Machine-learning estimates, not calculations

formula; space group; case; method; remark; result
BN; F-43m; nearest-neighbour configuration of the F_N substitutional defect and Mg at a site normally held by B; ML-predicted HSE06; shallow levels aren't counted; location of ε(0/-1) above the valence band edge 4.52 eV
rock-salt TiN; -; Zn_N + V_N complex; ML-predicted r2SCAN; -; migration energy 4.21 eV